Machine-learning estimates, not calculations

Compound & Space group & System & Theory & Remark & Result \\
\hline
polar orthorhombic HfO2 & - & 1NN complex of a single La atom replacing Hf with Li at a site normally held by Hf & ML-HSE06 & shallow levels aren't counted & +1/0 ionization level above the VBM 0.57 eV \\
alpha-Al2O3 & R-3c & Cu_i interstitial next to interstitial oxygen & ML-estimated HSE06 & shallow levels aren't counted & -1/-3 level relative to the VBM 7.84 eV \\
monoclinic ZrO2 & - & nearest-neighbour configuration of Fe substituting for Zr and a single N interstitial & ML-HSE06 & shallow levels aren't counted & +1/0 ionization level above the VBM 2.27 eV \\
silicon & - & Mn interstitial beside an As atom occupying a Si site & ML-predicted HSE06 & shallow levels aren't counted & location of ε(+2/+1) above the valence band edge 0.58 eV \\
A-La2O3 & - & nearest-neighbor pair of interstitial lithium and substitutional scandium on the lanthanum sublattice & estimated HSE06 & shallow levels aren't counted & transition level above valence band (0/-1) 5.12 eV \\
α-quartz GeO2 & P3121 & Ba_Ge-Se_O complex & ML-HSE06 & shallow levels aren't counted & ε(0/-1) − E_V 3.21 eV \\
bixbyite In2O3 & - & F on the O sublattice immediately neighbouring the Be-on-In substitution & estimated HSE06 & shallow levels aren't counted & E(+1/0) − E_VBM 0.75 eV \\
α-quartz SiO2 & - & substitutional P on the O site and the Si vacancy side by side & ML-HSE06 & shallow levels aren't counted & transition level above valence band (-1/-3) 5.97 eV \\
cubic diamond (C) & - & Al on C's site next to interstitial Cl & ML-HSE06 & shallow levels aren't counted & transition level above valence band (+1/0) 0.53 eV \\
4H-SiC & - & B on Si's site next to interstitial N & estimated HSE06 & shallow levels aren't counted & thermodynamic -1/-2 level above the valence band 2.83 eV \\
HfZrO4 & Pc & Si_O substitutional defect immediately neighbouring the K_Zr substitutional defect, an ordered alloy & ML-estimated HSE06 & shallow levels aren't counted & +1/-1 charge-state transition energy above the VBM 3.37 eV \\
beta-Ga2O3 & C2/m & W replacing a Ga atom beside F substituting for O & surrogate HSE06 & shallow levels aren't counted & transition level above valence band (+4/+3) 1.4 eV \\
bulk 2H-WSe2 & - & nearest-neighbour configuration of Ga substituting for Se and a single Cl atom replacing Se & ML-HSE06 & shallow levels aren't counted & transition level above valence band (0/-1) 0.79 eV \\
wurtzite AlN & - & single Fe atom replacing Al with interstitial N as its nearest neighbour & ML-HSE06 & shallow levels aren't counted & thermodynamic -2/-4 level above the valence band 5.43 eV \\
cassiterite (SnO2) & - & In_Sn-Li_i complex & ML-predicted HSE06 & shallow levels aren't counted & +1/0 level relative to the VBM 0.19 eV \\
2H-WS2 & P63/mmc & nearest-neighbor pair of Sb at a W site and P at a W site & estimated HSE06 & shallow levels aren't counted & -1/-2 level relative to the VBM 0.72 eV \\
hexagonal GaN & - & O_N substitutional defect and an interstitial Be atom on neighbouring sites & ML-estimated HSE06 & shallow levels aren't counted & (+3/+1) level measured from the valence band maximum 2.56 eV \\
cubic Sc2O3 & - & substitutional Ta on the Sc sublattice paired with Zr substituting for Sc & surrogate HSE06 & shallow levels aren't counted & (+1/0) level measured from the valence band maximum 4.99 eV \\
zinc-blende AlAs & F-43m & C_As substitutional defect and Cu substituting for Al side by side & surrogate HSE06 & shallow levels aren't counted & ε(-2/-3) − E_V 1.51 eV \\